# Output of a DFT surrogate for materials that may not exist (not calculations)

[ML-r2SCAN] ZnGe13Y17P in P1, no. 1: ρ0 × λ = 70 ×10⁻¹⁶ Ω m²
[ML-r2SCAN] Nd4NiRh in C2/c, no. 15: ρ0 × λ = 24.1 ×10⁻¹⁶ Ω m²
[ML-r2SCAN] BaYGa2 in P4/mmm, no. 123: ρ0 × λ = 16.5 ×10⁻¹⁶ Ω m²
[ML-r2SCAN] Lu2Mg2Sc7Zn2Cu4 in I-4m2, no. 119: ρ0 × λ = 24.3 ×10⁻¹⁶ Ω m²